Estimates, from a fitted model

# ML-estimated bandgap [eV]; ML-estimated bulk modulus K [GPa]
Ag2 P2 Sn1: 0.8 69
Cu2 Ge1 Mg1 Se4: 1.6 64
C1 Cl3 Cs1: 5.2 8.3
Ag<sub>1.001</sub>Ga<sub>4.386</sub>Se<sub>8.5269</sub>S<sub>0.0861</sub>: 2.0 42.2
Ag1 Ga1 O1 S1: 2.5 68
Ag2 Ge1 S4 Zn1: 2.5 62
Lu0.25La0.75VO4: 3.4 110
SrZn2Si2O7: 5.5 95
Zn<sub>0.951</sub>Cu<sub>0.0056</sub>Ag<sub>0.0085</sub>S: 3.5 75
Al3 Gd1 S6: 2.9 59
Rb<sub>0.5</sub>Dy<sub>2</sub>Cu<sub>3.5</sub>S<sub>5</sub>: 1.9 63
Na5MoP0.7N0.3O4: 2.6 48.6
Cs2Hg(SnS3)2: 2.6 18.6
Cs2Sn0.95In0.1I5.9: 1.2 10.5
Br<sub>1.97</sub>F<sub>0.03</sub>O<sub>5</sub>: 3.7 18.8
Ca3 Mo2 O7: 0.9 141
Rb<sub>2</sub>Cu<sub>0.94</sub>VTl<sub>0.06</sub>S<sub>4</sub>: 1.8 22.6
Al<sub>0.64</sub>In<sub>0.13</sub>Ga<sub>0.1863</sub>B<sub>0.0437</sub>N: 4.2 191
Bi3 K1 O9 Zn4: 2.7 59
CsPbBr<sub>0.83</sub>Cl<sub>2.17</sub>: 2.7 18.6
Eu<sub>3</sub>N<sub>0.2</sub>O<sub>3.8</sub>: 2.4 131
Se0.6S0.4: 2.1 11.6
Ba2 F2 O3 Si1: 6.7 69
H9 Re1 Sr1: 3.7 26.5
Ag<sub>0.85</sub>Ba<sub>0.15</sub>F: 2.8 57
Nd2 O12 Se3: 4.8 63
In<sub>0.9</sub>Ga<sub>0.1</sub>N: 1.1 135
Ba<sub>0.2</sub>Ca<sub>0.8</sub>Fe<sub>2</sub>As<sub>2</sub>: 0.27 66
Bi1 Ce1 O3 (Pnma): 1.9 92
MnAl2As4: 1.0 62
Ge<sub>0.8</sub>Sn<sub>0.2</sub>Bi<sub>2</sub>S<sub>4</sub>: 1.0 38.5
B1 Fe1 O2 Se1: 2.2 54